In place of calculations or measurements, all entries below give a machine-learned model's estimate of what the named method would yield. Some random noise has been added.

For a single Na interstitial at the Si(111) face beneath a layer of Cu (remark: an idealized interface), the segregation energy per dopant atom expected from surrogate r2SCAN is 0.1 eV.
For one Zn atom in an interstitial position at the plane of contact between Co and Ge(110) (remark: an idealized interface), the surrogate r2SCAN interface segregation energy (lowest-energy interface site minus semiconductor bulk site) is about -2.8 eV.
The entry for N at a site normally held by Si at the interface between VNi2Ga (relaxed from COD 1522462) and SiGe(110) (remark: an idealized interface) records the surrogate r2SCAN best-site segregation energy as -1.90 eV.
Result for the HfGe/Ge(110) interface with Si occupying one Ge site (remark: an idealized interface), surrogate r2SCAN level, segregation energy: about -0.31 eV.
What does surrogate r2SCAN give for the segregation energy per dopant atom of an extra Ta atom between lattice sites at the LaB6 (relaxed from COD 2104747)/Si(001) interface (remark: an idealized interface)? -2.3 eV.
In this work, the segregation energy per dopant atom for a single Co interstitial in the interfacial region of Al/Si(111) (remark: an idealized interface) at the surrogate r2SCAN level is -1.9 eV.
Checked the surrogate r2SCAN dopant segregation energy for an extra Au atom between lattice sites at the Ru2Si (Co2Si type)/SiGe(001) interface (remark: an idealized interface) and got about -1.9 eV.
The table lists the surrogate r2SCAN segregation energy (negative when the best interface site is more stable than a site inside the semiconductor) for an extra Cl atom between lattice sites at the La2Ni3/Si(110) interface (remark: an idealized interface) as -4.42 eV.
With exchange and correlation described by surrogate r2SCAN, the segregation energy per dopant atom for HfRh3 on Si(110) with N occupying one Si site at the interface (remark: an idealized interface) is -3.7 eV.
In the case of Ga on the Si sublattice at the interface that SiGe(001) forms with amorphous Dy0.9Si0.1O1.55 (remark: an idealized interface; a learned potential made the glass), the bulk-to-interface transfer energy (dopant energy at the best interface site minus that in the semiconductor) from surrogate r2SCAN is -0.1 eV.
If you need the best-site segregation energy for Zr at an interstitial site at the boundary between Si(001) and a film of Bi (remark: an idealized interface), surrogate r2SCAN gives -0.8 eV.
For reference, the surrogate r2SCAN dopant segregation energy (best interface site relative to the semiconductor interior, negative if the interface is preferred) for the H interstitial where Cu (fcc) meets Si(110) (remark: an idealized interface) is -1.27 eV.
Question: For Se substituting for Si at the interface between CoSi and Si(110) (remark: an idealized interface), what is the bulk-to-interface segregation energy in surrogate r2SCAN? Answer: -1.6 eV.
When interstitial W at an interface site in the Ti/Ge(110) stack (remark: an idealized interface) is treated with surrogate r2SCAN, the bulk-to-interface segregation energy is -2.8 eV.
Result for a single Co interstitial where La3In meets Si(001) (remark: an idealized interface), surrogate r2SCAN level, segregation energy per atom (most stable interface position minus a position inside the semiconductor): -2.02 eV.
In surrogate r2SCAN, the segregation energy (best interface site versus semiconductor bulk, negative values favour pile-up) associated with the C-on-Si substitution at an interface site in the AuCu3/Si(001) stack (remark: an idealized interface) is about -0.2 eV.
Surrogate r2SCAN predicts the dopant segregation energy for one B atom in place of a host Si atom at the Si(111) face beneath a layer of V4As3 (remark: an idealized interface) to be -0.5 eV.
Surrogate r2SCAN segregation energy (energy change on moving the dopant from inside the semiconductor to its most stable interface site) for a single B atom replacing Si at the interface of Si(001) with an overlayer of Hf3Si2 (remark: an idealized interface): about -1.62 eV.
